melt-quenched amorphous Al0.57Ge0.43O1.71
functional: ML-r2SCAN with HSE06's shift
remark: a learned potential made the glass; this method failed a lab check
estimated Tauc gap: 4.57 eV

KVH2Cl8 (space group P-1)
functional: ML-r2SCAN and r2SCAN+rVV10
static dielectric constant: 8.1

Ag2BaCo3Sn5 (space group Pmn21)
functional: ML-r2SCAN meta-GGA
plasma frequency: 2.19 eV

K3O8P2Sc (space group P-3m1)
functional: ML-r2SCAN+rVV10, averaged at 300 K
mean hole mass: 4.0 mₑ

copper pyrophosphate (Cu2P2O7) (space group C2/c), neutral O vacancy (VO), in the oxygen-rich limit
functional: ML-r2SCAN meta-GGA
formation energy: 3.65 eV

AsBr6NSr6 (space group P43)
functional: ML-r2SCAN+rVV10
hole mass: 6.4 m_e

TaO2(110)/SrGeO3(11-1) contact, lattice match 2
functional: ML-r2SCAN+rVV10 with HSE06 band edges
remark: this method failed a lab check
electron barrier: 0.52 eV

CuGa2LiS4 (space group I-4), Nb on the Ga site (NbGa)
functional: ML-r2SCAN with HSE06 band edges
remark: further charges may be stable
transition level above valence band (+1/0): 1.30 eV

Al0.125Ga0.875As0.75Sb0.25/InxAl1−xSb (x = 0.3125) heterojunction, coherently strained to (001)-oriented Zn0.375Cd0.625Se
functional: ML-HSE06 + SOC
remark: this method failed a lab check
hole barrier from the first layer into the second: -0.36 eV

PtSe (space group P42/mbc), Eu on the Pt site (EuPt)
functional: ML-HSE06 hybrid DFT
remark: further charges may be stable
transition level above valence band (+1/0): 0.75 eV

solid solution of tin in copper at a temperature of 800 K
functional: ML-r2SCAN meta-GGA
free energy of segregation to grain boundaries: -0.60 eV

CaCo3F18FeInV (space group P312)
functional: ML-r2SCAN+U
estimated band gap: 1.34 eV

Na6O7Ti2 (space group P2/c)
functional: ML-r2SCAN meta-GGA
static dielectric constant: 7.7

FNiSbSe2(011) surface (space group P-1), from the bulk band edges
functional: ML-r2SCAN+rVV10
ionization potential: 5.52 eV

CaCdPH (space group P63mc)
functional: ML-r2SCAN meta-GGA
estimated band gap: 1.82 eV

CLa2O3 (space group Pmma)
functional: ML-r2SCAN meta-GGA
formation energy: -2.80 eV/atom

SrMg5Mn3Ir11 (space group Cmmm), (010) surface
functional: ML-r2SCAN meta-GGA
work function: 3.42 eV

Cd2Mg2Se3Te (space group Pbcm)
functional: ML-r2SCAN+rVV10
remark: without LO-TO splitting
highest zone-center phonon: 305 cm-1

Al5LaNiPt (space group Imm2)
functional: ML-r2SCAN meta-GGA
estimated band gap: 0.00 eV

BeZnGe2As4 (space group I-4), Mo on As's site
functional: ML-HSE06 hybrid DFT
remark: further charges may be stable
transition level above valence band (0/-1): 0.63 eV

Cd(0001) on MgF2(101) (rutile structure)
functional: ML-r2SCAN+rVV10 with HSE06 band edges
electron barrier: 2.63 eV

xenotime ytterbium phosphate
functional: ML-HSE06 hybrid DFT
electronic permittivity: 3.05

As2MgO9Sr3 (space group P-3m1), As-on-Mg antisite defect (AsMg), optimal growth conditions for forming the defect
functional: ML-r2SCAN with HSE06 band edges
remark: further charges may be stable
formation energy with Fermi level in mid gap: -0.59 eV

a-W0.84Nb0.16
functional: ML-r2SCAN meta-GGA
remark: a learned potential made the glass
density: 16.23 g/cm³